Estimates for ideal, clean interfaces

{"compound": "P4/mmm CuAu(110)/Fm-3m Rh(110) interface", "method": "surrogate r2SCAN+rVV10", "work of separation [J m⁻²]": 3.72}